K2LiAsO4 in P21/c by ML-r2SCAN+U -> estimated electronic band gap 4.70 eV
Fm-3m ScS(100) on I4/mmm BaO2(001) by ML-r2SCAN+rVV10 (remark: this method failed a lab check) -> work of separation W_sep 3.20 J/m^2
junction between InAs1−xPx (x = 0.5) and In0.75Ga0.25As0.875P0.125, pseudomorphic on GaP(001) by ML-HSE06 + spin-orbit coupling (remark: this method failed a lab check) -> VBO (InAs0.5P0.5 relative to In0.75Ga0.25As0.875P0.125) -0.14 eV
Mg5Ti10Zn21In4 intermetallic in P-421m, #113 by ML-r²SCAN -> plasma energy 2.30 eV